A machine-learned model estimated all of the following values to approximate the stated functional; they are not calculations or measurements. Some random noise has been added.

For cerium (111) bonded to C54-type titanium disilicide (111) with 8.2 atoms of nitrogen per square nanometre in between (remark: this method has passed no lab check, and failed one on pairs that react), the work of separation (relaxed separated slabs minus the joined interface, per unit area, with the impurity on its preferred side) expected from ML-estimated r2SCAN+rVV10 is 1.7 J/m2.
The predicted interface segregation energy for bismuth substituting for Si at the interface between sodium and silicon (110) (remark: an idealized interface), using ML-estimated r2SCAN, is -1.92 eV.
Modelling Ni_Ge–Al_Si in zinc-blende Si0.5Ge0.5 (ordered alloy) with ML-estimated HSE06, one finds that the binding energy of the complex (> 0 is attractive) for neutral defects is 0.05 eV.
Turning to the iron (110)/nickel germanide (011) boundary decorated with hydrogen at a dose of 1.2e15 cm^-2 (remark: not checked against measurements), the ML-estimated r2SCAN relaxed adhesion energy (work per area to split the interface, minimized over which surface keeps the impurity) amounts to 1.8 J/m2.
Going by ML-estimated HSE06, the neutral-interstitial binding energy for molybdenum at an interstitial site trapped by a vacant site bordered by four In in substitutional positions in diamond-cubic germanium should be 1.71 eV.
ML-estimated HSE06 predicts the binding energy Eb (neutral defects, positive if bound) for interstitial Nb complexed with a Ta substitutional on Al in alpha-aluminum(III) oxide (R-3c, rhombohedral) to be 2.26 eV.
[ML-estimated HSE06] The stepwise interstitial binding energy for interstitial zirconium held at the Mg3V cluster in Ge (remark: all defects neutral) is 2.27 eV.
We consider the 1NN complex of an extra chromium atom on the monolayer with a single vanadium adatom in monolayer molybdenum disulfide, for which the ML-estimated HSE06 binding energy (energy released when two neutral defects form a neutral pair) is 3.50 eV.
The ML-estimated HSE06 functional places the binding energy (positive if they attract) (between neutral defects) for As substituting for C next to a C monovacancy in 4H-carborundum at about 1.9 eV.
